Rough figures, taken from calculations and perturbed at random.

Turning to As_N at the Al0.25Ga0.75N/GaN(0001) interface (2.85×10¹⁴ per cm²), the approximate r2SCAN segregation energy from bulk Al0.25Ga0.75N amounts to about -0.38 eV.
For O substituting for As or P at the In0.5Al0.5As/InP(001) interface (1.43×10¹⁴ per cm²), the segregation energy from bulk InP expected from approximate r2SCAN is about -0.26 eV.
Modelling Cl as an interstitial at the interface of Ge on Si(001) (0.84×10¹⁴ per cm²) (remark: another sort of site lies lower) with approximate r2SCAN, one finds that the E(impurity at interface) − E(impurity in bulk Si) is -0.07 eV.
Method: approximate HSE06; property: segregation energy from bulk Si0.75Ge0.25; structure: the Si0.75Ge0.25/Si(001) heterostructure with an interfacial Ge or Si atom replaced by Bi (1.69×10¹⁴ per cm²) (remark: the alloy is an ordered stand-in); value: about -0.01 eV.
The approximate HSE06 functional places the E(impurity at interface) − E(impurity in bulk Ge) for the Ge/Si0.25Ge0.75(001) heterojunction with Li incorporated interstitially at the interface (1.59×10¹⁴ per cm²) (remark: the alloy is an ordered stand-in) at 0.0 eV.
The segregation energy from bulk Si0.25Ge0.75 that approximate HSE06 assigns to the Ge/Si0.25Ge0.75(001) heterojunction with Cu incorporated interstitially at the interface (1.59×10¹⁴ per cm²) (remark: another sort of site lies lower; the alloy is an ordered stand-in) is 0.04 eV.
The value we adopt for the approximate r2SCAN E(impurity at interface) − E(impurity in bulk Ge) of F as an interstitial at the interface of GaAs on Ge(001) (1.55×10¹⁴ per cm²) is -0.4 eV.
For Te in place of Ge or Si at the interface of Si0.5Ge0.5 on Si(111) (1.95×10¹⁴ per cm²) (remark: the alloy is an ordered stand-in), we find the approximate r2SCAN segregation energy from bulk Si0.5Ge0.5 to be -0.15 eV.
Going by approximate HSE06, the segregation energy from bulk In0.5Al0.5P for Cd_Al, Cd_Ga or Cd_In at the In0.5Al0.5P/In0.5Ga0.5P(001) interface (1.55×10¹⁴ per cm²) should be about -0.11 eV.
The approximate r2SCAN value of the segregation energy from bulk Al0.25Ga0.75N for O_N at the Al0.25Ga0.75N/GaN(0001) interface (0.95×10¹⁴ per cm²) is -0.04 eV.
For Fe in place of Al or Ga at the interface of Al0.5Ga0.5As on GaAs(001) (1.56×10¹⁴ per cm²), the segregation energy from bulk Al0.5Ga0.5As expected from approximate r2SCAN is about -0.06 eV.
Next is C substituting for As or P at the In0.5Ga0.5As/InP(001) interface (0.72×10¹⁴ per cm²), where approximate r2SCAN puts the segregation energy from bulk In0.5Ga0.5As at 0.0 eV.
We report the approximate r2SCAN segregation energy from bulk In0.5Ga0.5As for B_Al, B_Ga or B_In at the In0.5Al0.5As/In0.5Ga0.5As(001) interface (0.72×10¹⁴ per cm²) as about -0.02 eV.
For Ge on (110) Si with Sb substitution for either Ge or Si at the interface (1.59×10¹⁴ per cm²), the E(impurity at interface) − E(impurity in bulk Si) expected from approximate r2SCAN is 0.1 eV.
